| Formula | Symmetry | Method | Remark | ω_max(Γ) [cm-1] |
|---|---|---|---|---|
| germanium diarsenide (GeAs2) | Pbam, orthorhombic | ML-r2SCAN+rVV10 | without LO-TO splitting | 293 |
| Cu2FeSiS4 | I-42m | ML-r²SCAN | without LO-TO splitting | 488 |